Surrogate-model predictions

crystal	symmetry	case	theory	remark	result
silicon	-	C_i-Fe_i complex	ML-predicted HSE06	-	association energy for C_i(-1) + Fe_i(0) → C_i–Fe_i(-1) 1.47 eV
alpha-Al2O3	R-3c	interstitial Na beside interstitial Fe	ML-predicted HSE06	-	binding energy associated with Fe_i(0) + Na_i(-1) → Fe_i–Na_i(-1) 0.93 eV
baddeleyite (ZrO2)	-	one S atom in place of a host O atom as a nearest neighbour of substitutional I on the O site	ML-estimated HSE06	-	energy gain upon I_O(+1) + S_O(+2) → I_O–S_O(+3) 0.54 eV
β-Ga2O3	-	Sn on Ga's site next to interstitial Na	ML-estimated HSE06	shallow levels aren't counted	+2/0 level, VBM-referenced 4.13 eV